At the ML-r2SCAN+U level, NaSi3BO8 (space group P-1) (remark: without LO-TO splitting) shows a highest zone-center phonon frequency of 1235 cm-1. According to ML-DFT (r2SCAN), Tb2OCl4 (space group C2/c) (remark: without LO-TO splitting) has a highest zone-center phonon frequency of 502 cm-1. At the ML-hybrid DFT (HSE06) level, NaAlO2 (space group R-3m) (remark: without LO-TO splitting) shows a highest zone-center phonon frequency of 708 cm-1. According to ML-DFT (r2SCAN), Sn2B2O7 (space group C2/m) (remark: without LO-TO splitting) has a highest zone-center phonon frequency of 1292 cm-1. According to ML-r2SCAN+U, CuGeF6 (space group P-1) (remark: without LO-TO splitting) has a highest zone-center phonon frequency of 660 cm-1. According to ML-DFT (r2SCAN), Ta4VMo3 (space group Pmmm) (remark: without LO-TO splitting) has a highest zone-center phonon frequency of 270 cm-1. According to ML-DFT (PBEsol), Ag2HgO2 (space group P43212) (remark: without LO-TO splitting) has a highest zone-center phonon frequency of 564 cm-1. At the ML-DFT (r2SCAN) level, HfZrBr3 (space group C2) (remark: without LO-TO splitting) shows a highest zone-center phonon frequency of 268 cm-1. At the ML-DFT (r2SCAN) level, TaTlO4 (space group P1) (remark: without LO-TO splitting) shows a highest zone-center phonon frequency of 831 cm-1. At the ML-r2SCANh level, CdTiS3 (space group Pna21) (remark: without LO-TO splitting) shows a highest zone-center phonon frequency of 406 cm-1. According to ML-DFT (r2SCAN), NaBO2 (space group R-3m) (remark: without LO-TO splitting) has a highest zone-center phonon frequency of 1489 cm-1. At the ML-r2SCAN+U level, Fe7Ag4SbP8O31 (space group P63mc) (remark: without LO-TO splitting) shows a highest zone-center phonon frequency of 1188 cm-1. According to ML-DFT (r2SCAN), Ca2V4SnPbO16 (space group Pnma) (remark: without LO-TO splitting) has a highest zone-center phonon frequency of 989 cm-1. At the ML-DFT (r2SCAN) level, Ag2HgGeS4 (space group I-42m) (remark: without LO-TO splitting) shows a highest zone-center phonon frequency of 376 cm-1. According to ML-DFT (r2SCAN), CuPtO (space group Pnma) (remark: without LO-TO splitting) has a highest zone-center phonon frequency of 622 cm-1. At the ML-DFT (r2SCAN) level, C5H6OS (space group P212121) (remark: without LO-TO splitting) shows a highest zone-center phonon frequency of 3204 cm-1.